{"compound": "amorphous Bi53Al33Ge14 oxide", "method": "ML-r2SCAN+rVV10", "remark": "a learned potential made the glass", "mass density [g cm⁻³]": 6.67}
{"compound": "GaN channel with an a-B0.7Dy0.3O1.5 dielectric", "method": "ML-r2SCAN with hybrid band edges", "remark": "a learned potential made the glass; this method failed a lab check; 4f levels left out", "electron tunneling barrier [eV]": 3.42}
{"compound": "cubic Xe(110)/rhombohedral GeTe(11-20)", "method": "ML-r2SCAN+rVV10 with HSE06 band edges", "VBO (Xe relative to GeTe) [eV]": -3.43}
{"compound": "Ca6Mg3Al4Ge3As6P8", "space_group": "P-1, No. 2", "method": "ML-r2SCAN and r2SCAN+rVV10", "ε_inf": 9.1}
{"compound": "Ti2MoNb3", "space_group": "P63/mmc", "system": "(10-12) surface", "method": "ML-r²SCAN", "electron work function [eV]": 3.70}
{"compound": "CsAgAs2", "space_group": "Pna2_1, No. 33", "method": "ML-r2SCAN+rVV10", "formation energy per atom [eV per atom]": -0.30}
{"compound": "Ga0.0625In0.9375As/Al0.6875In0.3125As interface, pseudomorphic on GaAs0.5625Sb0.4375(001)", "method": "ML-HSE06+SOC", "remark": "this method failed a lab check", "CBO (In0.3125Al0.6875As relative to In0.9375Ga0.0625As) [eV]": 0.98}
{"compound": "YAl2Si2", "space_group": "P-3m1, No. 164", "method": "ML-r2SCAN, quasi-harmonic to first order", "r2SCAN-calculated average linear thermal expansivity at T = 300 K [×10⁻⁶ K⁻¹]": 10.2}
{"compound": "amorphous Ge32S52Se16", "method": "ML-r2SCAN with HSE06's shift", "remark": "a learned potential made the glass; this method failed a lab check", "predicted Tauc gap [eV]": 2.11}
{"compound": "InSiO3", "space_group": "P-31m, No. 162", "system": "N_O defect", "method": "ML-HSE06", "remark": "further charges may be stable", "(-/0) charge transition level above the VBM [eV]": 1.96}
{"compound": "La2LuSc3S9", "space_group": "R3m", "method": "ML-r²SCAN", "formation energy per atom [eV per atom]": -2.28}
{"compound": "InRhTeO6", "space_group": "P2/c, No. 13", "system": "Te vacancy diffusion, ion charge: 2, path: the easiest", "method": "ML-HSE06 on a learned potential's paths", "activation energy for migration [eV]": 2.70}
{"compound": "LiNdS2", "space_group": "C2/c, No. 15", "system": "Nd_S defect, in the growth environment that most promotes this defect", "method": "ML-r2SCAN with HSE06 band edges", "remark": "further charges may be stable", "formation energy with the Fermi level at midgap [eV]": 1.35}
{"compound": "amorphous Nb0.37P0.37Ti0.26O2.37", "method": "ML-r2SCAN with HSE06's shift", "remark": "a learned potential made the glass; this method failed a lab check", "predicted Tauc gap [eV]": 4.18}
{"compound": "Nb2Rh6B", "space_group": "Fm-3m, No. 225", "method": "ML-r²SCAN", "shear modulus G [GPa]": 108}
{"compound": "PdPt5As (112)", "space_group": "P4/mmm, No. 123", "method": "ML-PBEsol", "surface energy σ [J/m²]": 1.52}
{"compound": "SrAg2PdF6", "space_group": "P2_1/c, No. 14", "method": "ML-HSE06", "predicted band gap [eV]": 3.39}
{"compound": "NaSr3NbO6", "space_group": "R-3c, No. 167", "method": "ML-r²SCAN", "remark": "without LO-TO splitting", "highest Γ-point phonon frequency [cm^-1]": 703}
{"compound": "β-Al1.5Ga0.5O3/β-Al1.25Ga0.75O3 on β-Al0.75Ga1.25O3(001)", "method": "an ML model of a dielectric-dependent hybrid+SOC", "remark": "this method failed a lab check", "CBO (β-Al1.25Ga0.75O3 relative to β-Al1.5Ga0.5O3) [eV]": -0.18}
{"compound": "GeNb2O6", "space_group": "C2/c", "system": "W on Nb's site", "method": "an ML model of the study of a defect (r2SCAN, against HSE06's band edges)", "remark": "further charges may be stable", "defect formation energy E_f (EF at midgap, most favorable chemical potentials) [eV]": -0.68}
{"compound": "IrSe2 (iridium(IV) selenide)", "space_group": "P2_1/c, No. 14", "method": "ML-r2SCAN+rVV10", "directionally averaged lattice thermal conductivity κl at 300 K for a monoisotopic composition (Peierls–Boltzmann equation, r2SCAN) [W/(m·K)]": 20.5}
{"compound": "GaP(001) with a Be2Fe overlayer", "method": "ML-r2SCAN with HSE06 band edges", "remark": "this method failed a lab check", "n-type Schottky barrier height [eV]": 1.09}
{"compound": "BaSnO3/Pb0.5Ca0.5HfO3 interface, pseudomorphic on BiYO3(001)", "method": "an ML model of a dielectric-dependent hybrid+SOC", "remark": "this method failed a lab check", "VBO (BaSnO3 relative to Ca0.5Pb0.5HfO3) [eV]": -1.31}
{"compound": "HgBeSe2", "space_group": "Pna2_1, No. 33", "system": "Al_Be defect", "method": "ML-HSE06", "remark": "further charges may be stable", "(0/+) charge transition level above the VBM [eV]": 1.94}
{"compound": "Nb3VN2 (011)", "space_group": "Imma, No. 74", "method": "ML-r²SCAN", "electron work function [eV]": 3.68}
{"compound": "Ni2Ga2Ge", "space_group": "P3m1", "method": "ML-r²SCAN", "predicted band gap [eV]": 0.00}
{"compound": "SrMnSn", "space_group": "Pnma", "method": "ML-r²SCAN", "shear modulus G [GPa]": 31.2}
{"compound": "Sc2TaMn2CoSnGe2", "space_group": "Pma2, No. 28", "method": "ML-r²SCAN", "shear modulus G [GPa]": 63}
{"compound": "amorphous Si89Co11 oxynitride with 20% N", "method": "ML-r2SCAN+rVV10", "remark": "a learned potential made the glass", "mass density [g cm⁻³]": 2.62}
{"compound": "Nb4V2Si5 (141)", "space_group": "Ibam, No. 72", "method": "ML-PBEsol", "surface energy σ [J/m²]": 2.52}
{"compound": "Y2CuZnN", "space_group": "P4/mmm, No. 123", "method": "ML-r²SCAN", "B0 [GPa]": 102}
{"compound": "LiCuGaAlS4", "space_group": "P222_1, No. 17", "method": "ML-HSE06", "predicted band gap [eV]": 3.24}